* Ca2SeI2 (R-3m): ML-HSE06 hybrid DFT estimated band gap 3.7 eV
* LaCaSr<sub>8</sub>O<sub>10</sub> (F-43m, #216): ML-HSE06 hybrid DFT estimated band gap 0.0 eV
* V<sub>4</sub>YGd<sub>3</sub>O<sub>16</sub> (C2/c, #15): ML-HSE06 hybrid DFT estimated band gap 4.6 eV
* Be<sub>3</sub>Cs<sub>6</sub>P<sub>4</sub>S<sub>16</sub> (Aea2, #41): ML-HSE06 hybrid DFT estimated band gap 3.7 eV
* AuBrF6 (P21): ML-HSE06 hybrid DFT estimated band gap 3.8 eV
* Mg<sub>3</sub>Ca<sub>2</sub>Cs<sub>5</sub>F<sub>15</sub> (Pm-3m, #221): ML-HSE06 hybrid DFT estimated band gap 9.1 eV
* Np<sub>3</sub>Ag<sub>4</sub>Ge<sub>4</sub>O<sub>17</sub> (C2/m, #12): ML-HSE06 hybrid DFT estimated band gap 2.2 eV
* C<sub>14</sub>H<sub>10</sub>MnN<sub>6</sub>O<sub>4</sub> (Cc, #9): ML-HSE06 hybrid DFT estimated band gap 3.1 eV
* CdCu<sub>2</sub>SiTe<sub>4</sub> (Pc, #7): ML-HSE06 hybrid DFT estimated band gap 1.5 eV
* Bi<sub>3</sub>GaAg<sub>3</sub>Sc (P3m1, #156): ML-HSE06 hybrid DFT estimated band gap 0.0 eV
* Ni<sub>2</sub>Co<sub>3</sub>MnAs<sub>8</sub> (F-43m, #216): ML-HSE06 hybrid DFT estimated band gap 0.0 eV
* MnCo<sub>3</sub>O<sub>8</sub> (R-3m, #166): ML-HSE06 hybrid DFT estimated band gap 2.6 eV
* AlBa<sub>3</sub>Si<sub>2</sub> (P2<sub>1</sub>/c, #14): ML-HSE06 hybrid DFT estimated band gap 0.0 eV
* ScInGa2O6 (P21/m): ML-DD-RSH-CAM with spin-orbit coupling estimated band gap 5.5 eV
* Ti<sub>5</sub>MoP<sub>6</sub>O<sub>24</sub> (P1, #1): ML-HSE06 hybrid DFT estimated band gap 1.3 eV
* CaAl2HfO6 (P21/m): ML-HSE06 hybrid DFT estimated band gap 6.7 eV
* Rb2GeBr4 (Pnma): ML-HSE06 hybrid DFT estimated band gap 4.0 eV
* PdMn (P4/mmm, #123): ML-HSE06 hybrid DFT estimated band gap 0.2 eV
* K<sub>2</sub>HgTe<sub>2</sub>O<sub>6</sub> (R-3m, #166): ML-HSE06 hybrid DFT estimated band gap 3.8 eV
* Tl<sub>2</sub>KI<sub>3</sub>F<sub>18</sub> (P-6, #174): ML-HSE06 hybrid DFT estimated band gap 5.2 eV
* HgBa<sub>2</sub>Te<sub>2</sub> (P4/nmm, #129): ML-HSE06 hybrid DFT estimated band gap 1.3 eV
* ordered Mg<sub>0.5</sub>Cd<sub>0.5</sub>SeS (Pa-3, #205): ML-HSE06 hybrid DFT estimated band gap 2.3 eV
* Zr<sub>7</sub>RhSr<sub>8</sub>O<sub>24</sub> (P-1, #2): ML-HSE06 with spin-orbit coupling estimated band gap 2.0 eV
* Ti<sub>4</sub>Cu<sub>3</sub>CdO<sub>12</sub> (R-3m, #166): ML-HSE06 hybrid DFT estimated band gap 3.0 eV